Source of all values: a machine-learned model estimating the named method's output, not calculations or measurements. Some random noise has been added.

For a system consisting of a film of CuAu(101) on B-terminated aluminium diboride-structured NbB$_{2}$(0001) with 1.2e15 manganese atoms per square centimetre at the interface (remark: this method has passed no lab check, and failed one on pairs that react), the ML-estimated r2SCAN+rVV10 relaxed work of adhesion is 3.7 J/m^2.
We report the ML-estimated HSE06 binding energy (positive if they attract) (between neutral defects) for a niobium atom occupying a germanium lattice site complexed with aluminum at an interstitial site in zinc-blende SiGe (F-43m, no. 216, ordered alloy) as about 3.2 eV.
Note on one nitrogen atom in an interstitial position at an interface site in the a-Zr$_{0.9}$Y$_{0.1}$O$_{1.95}$/Si(001) stack (remark: an idealized interface; a learned potential made the glass): interfacial dopant segregation energy with ML-estimated r2SCAN is -1.47 eV.
The ML-estimated HSE06 pair binding energy (neutral defects, positive = bound) for the P-Sc pair (P_B–Sc_i) in h-BN (P6_3/mmc, No. 194) is 2.9 eV.
For one selenium atom in place of a host Si atom at the interface that Si(001) forms with a-Al$_{2}$Ti$_{2}$O$_{7}$ (remark: an idealized interface; a learned potential made the glass), the dopant segregation energy expected from ML-estimated r2SCAN is -1.5 eV.
The short answer is that the ML-estimated r2SCAN+rVV10 relaxed interfacial work of separation for an interface holding 8.7 atoms/nm² of carbon between Cr(110) and matlockite-structured LaOBr(001) (remark: this method failed a lab check: a work of adhesion's change between two substrates) is 0.5 J/m^2.
The predicted pair binding energy for neutral defects (positive if bound) for Bi on Ge's site next to W on Ge's site in diamond-cubic Ge (Fd-3m), using ML-estimated HSE06, is about 0.9 eV.
With ML-estimated r2SCAN, the segregation energy for an interstitial nitrogen atom at the boundary between Si(110) and a film of Mo (bcc) (remark: an idealized interface) is -2.0 eV.
With ML-estimated HSE06, the binding energy of the complex for neutral pair from neutral constituents (energy released on pairing) for a vacancy of O next to C on Al's site in rhombohedral LaAlO3 (R-3c) is 1.5 eV.
The ML-estimated HSE06 value of the neutral-interstitial binding energy for the complex formed when an extra gold atom between lattice sites joins a monovacancy with one Mg substituted in its first shell in α-germanium is 3.58 eV.
For a system consisting of Sn(100) in contact with Al$_{2}$O$_{3}$(100) (β-gallia type) across an interface containing 13.3 atoms/nm² of hydrogen (remark: this method failed a lab check: a work of adhesion's change between two substrates), the ML-estimated r2SCAN+rVV10 work of separation (relaxed separated slabs minus the joined interface, per unit area, with the impurity on its preferred side) is about 0.3 J/m^2.
